Sn0.7P0.3O2.15 in contact with GaN; ML-r2SCAN with hybrid band edges (remark: a learned potential made the glass; this method failed a lab check); CBO (Sn0.7P0.3O2.15 relative to GaN) -0.17 eV
Lu0.6Ge0.4O1.7 in contact with GaN; ML-r2SCAN with hybrid band edges (remark: a learned potential made the glass; this method failed a lab check); CBO (Lu0.6Ge0.4O1.7 relative to GaN) 1.35 eV
amorphous Al0.8Hf0.2O1.6 on monolayer MoS2; ML-r2SCAN with hybrid band edges (remark: a learned potential made the glass; this method failed a lab check); CBO (Al0.8Hf0.2O1.6 relative to MoS2) 2.34 eV
TixZr1−xO2 (x = 0.6) in contact with GaN; ML-r2SCAN with hybrid band edges (remark: a learned potential made the glass; this method failed a lab check); CBO (Ti0.6Zr0.4O2 relative to GaN) 0.77 eV
amorphous Al0.8Ti0.2O1.37N0.15 on Ge; ML-r2SCAN with hybrid band edges (remark: a learned potential made the glass; this method failed a lab check); CBO (Al0.8Ti0.2O1.37N0.15 relative to Ge) 1.96 eV
Dy0.8B0.2O0.6N0.6 in contact with GaN; ML-r2SCAN with hybrid band edges (remark: a learned potential made the glass; this method failed a lab check; 4f levels left out); CBO (Dy0.8B0.2O0.6N0.6 relative to GaN) 0.88 eV
Sc0.6Si0.4O1.46N0.16 in contact with 4H-SiC; ML-r2SCAN with hybrid band edges (remark: a learned potential made the glass; this method failed a lab check); CBO (Sc0.6Si0.4O1.46N0.16 relative to 4H-SiC) 1.44 eV
amorphous Ti0.6Zr0.4O2 on Ge; ML-r2SCAN with hybrid band edges (remark: a learned potential made the glass; this method failed a lab check); CBO (Ti0.6Zr0.4O2 relative to Ge) 1.37 eV
Bi2Sr2O5 in contact with ML WS2; ML-r2SCAN with hybrid band edges (remark: a learned potential made the glass; this method failed a lab check); CBO (Bi2Sr2O5 relative to WS2) 1.90 eV
La0.7Al0.3O1.5 in contact with Si; ML-r2SCAN with hybrid band edges (remark: a learned potential made the glass; this method failed a lab check); CBO (La0.7Al0.3O1.5 relative to Si) 1.98 eV
Nb0.9Si0.1S2.45 in contact with 4H-SiC; ML-r2SCAN with hybrid band edges (remark: a learned potential made the glass; this method failed a lab check); CBO (Nb0.9Si0.1S2.45 relative to 4H-SiC) 0.47 eV
HfO1.22N0.52 in contact with ML MoS2; ML-r2SCAN with hybrid band edges (remark: a learned potential made the glass; this method failed a lab check); CBO (Hf1O1.22N0.52 relative to MoS2) 1.90 eV
Al0.5Ti0.5O1.5N0.17 in contact with SiGe3; ML-r2SCAN with hybrid band edges (remark: a learned potential made the glass; this method failed a lab check); CBO (Al0.5Ti0.5O1.5N0.17 relative to SiGe3) 1.04 eV
Zr0.7Hf0.3O1.71N0.19 in contact with 4H-SiC; ML-r2SCAN with hybrid band edges (remark: a learned potential made the glass; this method failed a lab check); CBO (Zr0.7Hf0.3O1.71N0.19 relative to 4H-SiC) 0.18 eV
amorphous Ga0.9Sc0.1O0.91N0.39 on InGaP2; ML-r2SCAN with hybrid band edges (remark: a learned potential made the glass; this method failed a lab check); CBO (Ga0.9Sc0.1O0.91N0.39 relative to InGaP2) 0.07 eV
Sc2O3 in contact with GaN; ML-r2SCAN with hybrid band edges (remark: a learned potential made the glass; this method failed a lab check); CBO (Sc2O3 relative to GaN) 1.66 eV
La0.6Ta0.4O1.9 in contact with ML WS2; ML-r2SCAN with hybrid band edges (remark: a learned potential made the glass; this method failed a lab check); CBO (La0.6Ta0.4O1.9 relative to WS2) 2.72 eV
amorphous Be0.8Ge0.2O0.87N0.22 on GaN; ML-r2SCAN with hybrid band edges (remark: a learned potential made the glass; this method failed a lab check); CBO (Be0.8Ge0.2O0.87N0.22 relative to GaN) 1.99 eV
GexSi1−xO2 (x = 0.8) in contact with SiGe; ML-r2SCAN with hybrid band edges (remark: a learned potential made the glass; this method failed a lab check); CBO (Ge0.8Si0.2O2 relative to SiGe) 1.34 eV
amorphous Nd2O3 on GaAs; ML-r2SCAN with hybrid band edges (remark: a learned potential made the glass; this method failed a lab check; 4f levels left out); CBO (Nd2O3 relative to GaAs) 1.67 eV
La0.9Ga0.1O1.5 in contact with 4H-SiC; ML-r2SCAN with hybrid band edges (remark: a learned potential made the glass; this method failed a lab check); CBO (La0.9Ga0.1O1.5 relative to 4H-SiC) 0.17 eV
In2O3 in contact with AlGaAs2; ML-r2SCAN with hybrid band edges (remark: a learned potential made the glass; this method failed a lab check); CBO (In2O3 relative to AlGaAs2) -1.85 eV
LaLuO3 in contact with InGaAs2; ML-r2SCAN with hybrid band edges (remark: a learned potential made the glass; this method failed a lab check); CBO (LaLuO3 relative to InGaAs2) 2.73 eV
amorphous Zr0.6Be0.4O1.6 on monolayer MoTe2; ML-r2SCAN with hybrid band edges (remark: a learned potential made the glass; this method failed a lab check); CBO (Zr0.6Be0.4O1.6 relative to MoTe2) 1.78 eV
TbNbO4 in contact with GaN; ML-r2SCAN with hybrid band edges (remark: a learned potential made the glass; this method failed a lab check; 4f levels left out); CBO (TbNbO4 relative to GaN) 1.12 eV
La0.7Si0.3O1.7 in contact with 4H-SiC; ML-r2SCAN with hybrid band edges (remark: a learned potential made the glass; this method failed a lab check); CBO (La0.7Si0.3O1.7 relative to 4H-SiC) 1.27 eV
Ga0.9Sc0.1O1.5 in contact with Si; ML-r2SCAN with hybrid band edges (remark: a learned potential made the glass; this method failed a lab check); CBO (Ga0.9Sc0.1O1.5 relative to Si) -0.34 eV
Pr0.8Sn0.2O1.6 in contact with 4H-SiC; ML-r2SCAN with hybrid band edges (remark: a learned potential made the glass; this method failed a lab check; 4f levels left out); CBO (Pr0.8Sn0.2O1.6 relative to 4H-SiC) -0.41 eV
Sc0.8Hf0.2O1.6 in contact with Ge; ML-r2SCAN with hybrid band edges (remark: a learned potential made the glass; this method failed a lab check); CBO (Sc0.8Hf0.2O1.6 relative to Ge) 2.68 eV
Ba0.8Ga0.2O0.8N0.2 in contact with GaAs; ML-r2SCAN with hybrid band edges (remark: a learned potential made the glass; this method failed a lab check); CBO (Ba0.8Ga0.2O0.8N0.2 relative to GaAs) 0.66 eV
amorphous SmTaO4 on InAlAs2; ML-r2SCAN with hybrid band edges (remark: a learned potential made the glass; this method failed a lab check; 4f levels left out); CBO (SmTaO4 relative to InAlAs2) 1.48 eV
Ti0.9Ba0.1O1.9 in contact with SiGe3; ML-r2SCAN with hybrid band edges (remark: a learned potential made the glass; this method failed a lab check); CBO (Ti0.9Ba0.1O1.9 relative to SiGe3) 0.94 eV